To the reader: each result here is what a machine-learned model estimates the named functional would give, not a calculation or measurement. Some random noise has been added.

The neutral binding energy (referenced to the two isolated neutral defects, positive if pairing is favoured) that surrogate HSE06 assigns to the nearest-neighbour configuration of the N-on-O substitution and a single S interstitial in bixbyite Sc2O3 is 1.6 eV.
Note on the nearest-neighbour configuration of vanadium substituting for Si and an extra Ag atom between lattice sites in orthorhombic Si2N2O: neutral-state binding energy with surrogate HSE06 is 0.86 eV.
[surrogate HSE06] The pair binding strength (energy by which the neutral pair lies below its separate neutral constituents) for AlN (P63mc) containing a single Au atom replacing Al and Al at an interstitial site as nearest neighbours is 6.43 eV.
The surrogate HSE06 prediction for the binding energy of a complex of a single W interstitial and Ni at an interstitial site at nearest-neighbour separation in monoclinic HfO2 (remark: all defects neutral) is about -0.4 eV.
The surrogate HSE06 number for the defect binding energy (pair and separate parts all uncharged, positive means bound) of one Sb atom in place of a host Ga atom next to Hf at an interstitial site in zinc-blende GaP is about 0.90 eV.
Using surrogate HSE06, we find that the pair binding energy for the nearest-neighbour pair of an interstitial Co atom and the O monovacancy in TiO2 (P42/mnm) (remark: all defects neutral) is about 0.04 eV.
As for the nearest-neighbour pair of the Ti_Mg substitutional defect and one Cl atom in an interstitial position in MgO, the pair stabilization energy (energy saved by combining two neutral defects into a neutral complex) with surrogate HSE06 comes out at about 6.1 eV.
The surrogate HSE06 functional places the pairwise binding energy for cuprite Cu2O with an interstitial Ti atom sitting right next to a single Mo interstitial (remark: all defects neutral) at 1.5 eV.
Density functional theory with surrogate HSE06 puts the defect-pair binding energy (all species neutral, positive for attraction) for Mo at a site normally held by Si next to the P_Si substitutional defect in 3C-SiC at about 1.9 eV.
For the F_i defect and Cd occupying one Sc site in adjacent positions in the Sc2O3 (Ia-3) lattice (remark: all defects neutral), the surrogate HSE06 defect-pair binding energy is about 0.6 eV.
Result for Zn at an interstitial site immediately neighbouring a single Pd interstitial in α-quartz SiO2, surrogate HSE06 level, neutral-state binding energy: 1.8 eV.
For a system consisting of interstitial vanadium as a nearest neighbour of Mo at an interstitial site in zinc-blende GaAs, the surrogate HSE06 pairing energy (isolated neutral defects minus neutral pair, positive if bound) is 1.4 eV.
Property: binding energy (energy released when two neutral defects form a neutral pair); system: the nearest-neighbour pair of an added Pd atom on top of the layer and an extra Al atom on the monolayer in monolayer WSe2; surrogate HSE06 value: 2.7 eV.
If surrogate HSE06 is used for substitutional O and In substituting for C side by side in diamond, the resulting binding energy (drop in energy from two distant neutral defects to one neutral pair) is about 5.75 eV.
With the surrogate HSE06 functional, the defect-pair binding energy (all species neutral, positive for attraction) for one Nb atom in an interstitial position directly beside the F_i defect in GaSb works out to 0.8 eV.
The short answer is that the surrogate HSE06 pairwise binding energy for Cd at a site normally held by Ga adjacent to Bi on the O sublattice in Ga2O3 (remark: all defects neutral) is 1.7 eV.
For the complex binding energy (sum of the two neutral formation energies minus that of the neutral pair) for the Si_Mo substitutional defect directly beside Zr on the Mo sublattice in bulk 2H-MoS2, the surrogate HSE06 value is 0.4 eV.
The binding energy (neutral pair relative to its separate neutral parts, positive if bound) that surrogate HSE06 assigns to one Hf atom in place of a host Sn atom as a nearest neighbour of an interstitial Pd atom in litharge-type SnO is about 0.87 eV.
